Crystal & Symmetry & Method & Predicted offset of the absorption onset above the band gap [eV] \\
\hline
ZnBe$_2$O$_3$ & Pc & ML-r2SCAN shifted to the HSE06 gap & 0.085 \\
Na$_7$LuSnO$_9$ & C2/m & ML-r2SCAN shifted to the HSE06 gap & 0.194 \\
Mg$_2$TeO$_5$ & C2 & ML-r2SCAN shifted to the HSE06 gap & 0.388 \\
RbPaOF4 & C2/m & ML-r2SCAN+rVV10 shifted to the HSE06 gap & 0.239 \\
Ra$_3$La$_4$ZnSe$_8$F$_4$ & P-1 & ML-r2SCAN+rVV10 shifted to the HSE06 gap & 0.397 \\
RbCdSn$_3$F$_{12}$ & Pbcn & ML-r2SCAN shifted to the HSE06 gap & 0.220 \\
C4H10F2GaN2 & C2/c & ML-r2SCAN+rVV10 shifted to the HSE06 gap & 0.164 \\
Sc$_5$TiAl$_5$GeO$_{19}$ & Cmc2$_1$ & ML-r2SCAN shifted to the HSE06 gap & 0.144 \\
Cu$_2$MgGeSeS$_3$ & Cm & ML-r2SCAN shifted to the HSE06 gap & 0.056 \\
LiLu$_2$Ni$_2$PS$_4$O$_4$ & P2$_1$ & ML-r2SCAN+U shifted to the HSE06 gap & 0.206 \\
CsNaWSe4 & P21/m & ML-r2SCAN+rVV10 shifted to the HSE06 gap & 0.201 \\
CsRbZnTiO4 & I-4, no. 82 & ML-r2SCAN shifted to the HSE06 gap & 0.338 \\
K$_2$Rb$_6$BrCl$_3$O$_2$ & P2 & ML-r2SCAN+rVV10 shifted to the HSE06 gap & 0.288 \\
CuVF$_6$ & C2/m & ML-r2SCAN+rVV10 shifted to the HSE06 gap & 0.109 \\
Ba2ZnNiO5 & P-6m2 & ML-r2SCAN+U shifted to the HSE06 gap & 0.207 \\
rubidium potassium phosphide (RbK2P) & Fm-3m, cubic & ML-r2SCAN+rVV10 shifted to the HSE06 gap & 0.127 \\
Sr2As6O11 & P1 & ML-r2SCAN shifted to the HSE06 gap & 0.110 \\
Ba3Mg2Mn2P4 & P-3m1 & ML-r2SCAN shifted to the HSE06 gap & 0.395 \\
Ni2TeV3(PO4)6 & P1 & ML-r2SCAN+U shifted to the HSE06 gap & 0.035 \\
BaSr$_6$SbO$_5$F$_7$ & P3 & ML-r2SCAN+rVV10 shifted to the HSE06 gap & 0.169 \\
KCr$_2$S$_4$ClO$_{16}$ & P3 & ML-r2SCAN+U shifted to the HSE06 gap & 0.028 \\
BePt(BO$_3$)$_2$ & R-3 & ML-r2SCAN+U shifted to the HSE06 gap & 0.158 \\
BiTl$_2$LaO$_4$ & I-42m & ML-r2SCAN shifted to the HSE06 gap & 0.519 \\
KAuI$_3$ & C2/m & ML-r2SCAN+rVV10 shifted to the HSE06 gap & 0.027 \\
C$_{26}$H$_{26}$Br$_2$Cl$_4$O$_2$ & P-1 & ML-r2SCAN+rVV10 shifted to the HSE06 gap & 0.071 \\
BiAl2OF7 & Imm2, orthorhombic & ML-r2SCAN shifted to the HSE06 gap & 0.142 \\
B10H8MnN14 & P-1 & ML-r2SCAN+rVV10 shifted to the HSE06 gap & 0.276 \\
Ca$_2$GeBr$_6$ & P-31m & ML-r2SCAN+rVV10 shifted to the HSE06 gap & 0.092 \\
GdBi$_3$O$_4$Br$_4$ & P4mm & ML-r2SCAN+rVV10 shifted to the HSE06 gap & 0.579 \\
Co$_{15}$H$_{15}$N$_5$O$_4$ & P-1 & ML-r2SCAN+rVV10 shifted to the HSE06 gap & 0.141 \\
ordered LiBr$_{0.2}$Cl$_{0.8}$ & Cm & ML-r2SCAN shifted to the HSE06 gap & 0.088 \\
C$_9$H$_{11}$Cl$_3$N$_2$O$_3$ & P-1 & ML-r2SCAN+rVV10 shifted to the HSE06 gap & 0.067 \\